Machine-learning estimates for materials that may not exist:

Formula  Symmetry  Theory  Result
LiSbF6  R-3, No. 148  ML-r²SCAN  electronic permittivity 2.04
Cr2PbBaO5  Pca2_1, No. 29  ML-r2SCAN+U  shear modulus 37.8 GPa
Pb (111)–ThO2 (111) interface  -  ML-r2SCAN+rVV10 with HSE06 band edges  electron barrier 2.51 eV
Ni(001) on Zr-ended CaZrO3(010) (orthorhombic perovskite structure)  -  ML-r2SCAN+rVV10 with HSE06 band edges  electron barrier 2.39 eV